Machine-learning estimates for materials that may not exist

With ML-r²SCAN+rVV10 with HSE06 band edges, we obtain for tetragonal ThOTe(001)/tetragonal BaTiO$_{3}$(210), coincidence cell 2 a barrier height for holes going from ThOTe to BaTiO$_{3}$ of 1.4 eV.